Estimated by a model fitted to DFT

monoclinic HfO2 (P21/c), N on the O sublattice with substitutional I on the O site as its nearest neighbour; ML-HSE06 (remark: shallow levels aren't counted); CBM-referenced depth of ε(0/-2): 0.4 eV
w-AlN, Ca occupying one Al site directly beside a single Ag atom replacing Al; ML-estimated HSE06 (remark: shallow levels aren't counted); ε(-2/-3) above the valence band maximum: 2.9 eV